Estimates for ideal, clean interfaces

compound  theory  remark  result
Pm-3m BaNbO3(100) on R-3 Pd20Te7(01-12)  ML-r²SCAN+rVV10  -  separation work 2.01 J m⁻²
MoSe₂(0001) with a W₂B(001) overlayer  ML-r²SCAN+rVV10  this method failed a lab check: work of separation  separation work 1.7 J m⁻²
YPO₄(100) (zircon structure)–K(110) interface  ML-r²SCAN+rVV10  this method failed a lab check: a work of adhesion's change between two substrates  ideal work of separation (W_sep) 0.6 J m⁻²
cubic GeTe(111) with an AuSn(101̄0) overlayer  ML-r²SCAN+rVV10  this method failed a lab check: work of separation  separation work 0.69 J m⁻²
NaCl(110) (rock salt structure)–Pb(001) interface  ML-r²SCAN+rVV10  this method failed a lab check: a work of adhesion's change between two substrates  ideal work of separation (W_sep) 0.28 J m⁻²
ZrOS(110) with a Nb₃Se₄(101̄0) overlayer  ML-r²SCAN+rVV10  this method failed a lab check: work of separation  separation work 1.09 J m⁻²
AlInN₂(110) [wurtzite (10-10)] with a Cu₃Ge(100) overlayer  ML-r²SCAN+rVV10  this method failed a lab check: work of separation  separation work 1.73 J m⁻²
MgAg(100) with a TiSi(001) overlayer  ML-r²SCAN+rVV10  -  separation work 2.14 J m⁻²
Pnma ZrPtGe(101) on P63/mmc Ti2InN(0001)  ML-r²SCAN+rVV10  -  separation work 4.41 J m⁻²
AlAs(110) with a Ni₃Ge(110) overlayer  ML-r²SCAN+rVV10  this method failed a lab check: work of separation  separation work 2.82 J m⁻²
Cmce Ga(001) on P63/mmc SrAgP(0001)  ML-r²SCAN+rVV10  this method failed a lab check: work of separation  separation work 1.29 J m⁻²
TmIn₃(110) with a HoS(100) overlayer  ML-r²SCAN+rVV10  -  separation work 1.26 J m⁻²
CaP(101̄0) with a LaS(100) overlayer  ML-r²SCAN+rVV10  this method failed a lab check: work of separation  separation work 1.08 J m⁻²
V₂C(110) (ζ-Fe2N structure)–Pt₃Sn(111) interface  ML-r²SCAN+rVV10  this method has passed no lab check, and failed one on pairs that react  ideal work of separation (W_sep) 3.96 J m⁻²
Co₂B(211) with a Ni₂Si(100) overlayer  ML-r²SCAN+rVV10  -  separation work 4.71 J m⁻²
Amm2 KNbO3(100) on R-3m La2GeI2(0001)  ML-r²SCAN+rVV10  -  separation work 0.26 J m⁻²